Values estimated by a neural network for possibly hypothetical materials

When tetragonal Al₂Pb₂S₅Zr in P4₁ (temperature: 300) is calculated with ML-r2SCAN+rVV10, the isotopically pure average lattice thermal conductivity at room temperature (r2SCAN, BTE) is 1.13 W m⁻¹ K⁻¹.

We ran ML-r2SCAN+rVV10 on a-K₀.₄₃Si₀.₃₃P₀.₂₄O₁.₄₇₅ (remark: a learned potential made the glass) and found that its E_form is -2.61 eV per atom.

When a (011)-oriented surface of orthorhombic C₇H₈ClNOZn in P2₁2₁2₁ is calculated with ML-r2SCAN+rVV10, the IP is 6.14 eV.

We ran ML-r2SCAN with HSE06 band edges on the Se_N defect in triclinic C₉H₁₆B₁₀N₂ in P1̄ (remark: further charges may be stable) and found that its (+/0) CTL above the VBM is 1.93 eV.